Estimates, from a fitted model

ML-estimated coefficient of thermal conductivity [W/(m K)]:
W2Eu2NdCsO11 2.5
LiHoBr4 (I41/a) 0.75
Li2Ni0.15Au2.85 45
Al0.85In0.15S 2.9
KCaF3 (potassium calcium fluoride) 4.4
Cd0.12Zn0.88Te 4.1
CrP3 9
CdSiN2 14
BiZnK 2.1
CoYAsO5 3.0
Sr2CaSb2 1.7
Fe1.79Mg0.21SiO4 2.9
Ga2SrGeS6 (R3, #146) 1.0
ordered GaTe0.75S0.25 3.4
Mn0.46Cd0.54Te 1.7
Bi2PrNa3Te6 0.51
CoN0.7P2.3 22
BiBaS2F 1.2
Sb2MoH2PbO9 1.1
BeAl1.97S0.03O4 26
PdSnO (Pca2_1, #29) 3.3
Bi8Rb2Te13 (P2_1/m, #11) 0.69
Ca0.99Eu0.01Mg2Sb2 4.2
Pb2Bi5Na3Se11 0.64
CdMgSi2As4 4.6
ScDyCa2GeS7 1.2
MoMnN3 11
Yb3Ga5O12 5.9
Cd3V2S7 1.1
Sn2DyK10AsP6 0.9
KYW2S8 1.6
Cu9Sr7CO18 2.5